Estimated by a model fitted to DFT

Within ML-estimated HSE06 hybrid DFT, gallium-site molybdenum paired with a gallium-site vacancy in beta-gallium oxide (space group C2/m) is found to have a binding energy E_b for Mo_Ga^• + V_Ga′′′ -> (Mo_Ga-V_Ga)′′ (> 0 is attractive) of 1.54 eV. S on O's site next to Te on O's site in HfO2 (space group Pca21) was studied in ML-predicted HSE06 hybrid DFT, where its binding energy E_b for neutral pair from neutral constituents (> 0 is attractive) equals 0.58 eV. A substitutional zinc dopant paired with an interstitial oxygen atom in germanium (Ge) was studied in surrogate HSE06 hybrid DFT, where its binding energy E_b for neutral pair from neutral constituents (> 0 is attractive) equals 0.21 eV. Within estimated HSE06 hybrid DFT, an interstitial hydrogen atom paired with an interstitial nitrogen atom in bixbyite indium oxide is found to have a binding energy E_b for Fermi level at the host's own trapped hole's level (> 0 is attractive) of -0.73 eV. Within surrogate HSE06 hybrid DFT, calcium-site hafnium paired with an interstitial lithium atom in fluorite calcium fluoride is found to have a binding energy E_b for Hf_Ca^× + Li_i^• -> (Hf_Ca-Li_i)^• (> 0 is attractive) of 0.55 eV. Within ML-predicted HSE06 hybrid DFT, hafnium-site beryllium paired with hafnium-site beryllium in HZO (HfZrO4) (space group Pc) (an ordered alloy) is found to have a binding energy E_b for Be_Hf′′ + Be_Hf′′ -> (Be_Hf-Be_Hf)′′′′ (> 0 is attractive) of -0.2 eV. Within surrogate HSE06 hybrid DFT, aluminum-site arsenic paired with aluminum-site rhenium in rhombohedral perovskite lanthanum aluminate is found to have a binding energy E_b for As_Al^•• + Re_Al^•••• -> (As_Al-Re_Al)^•••••• (> 0 is attractive) of -1.06 eV. Ba on Ga's site next to interstitial Li in zinc-blende GaAs (space group F-43m) was studied in estimated HSE06 hybrid DFT, where its binding energy E_b for neutral pair from neutral constituents (> 0 is attractive) equals 1.57 eV. Within ML-estimated HSE06 hybrid DFT, cerium-site iron paired with cerium-site titanium in ceria (CeO2) is found to have a binding energy E_b for neutral pair from neutral constituents (> 0 is attractive) of 0.39 eV. Within surrogate HSE06 hybrid DFT, silicon-site aluminum paired with silicon-site calcium in beta-silicon nitride is found to have a binding energy E_b for Al_Si′ + Ca_Si^× -> (Al_Si-Ca_Si)′ (> 0 is attractive) of 0.37 eV. Gallium-site barium paired with an interstitial iron atom in gallium nitride (GaN) was studied in surrogate HSE06 hybrid DFT, where its binding energy E_b for Fermi level at the conduction band minimum (> 0 is attractive) equals 0.37 eV. Sulfur-site phosphorus paired with molybdenum-site tin in molybdenite (molybdenum disulfide) (space group P63/mmc) was studied in ML-predicted HSE06 hybrid DFT, where its binding energy E_b for Fermi level at the conduction band minimum (> 0 is attractive) equals -0.88 eV.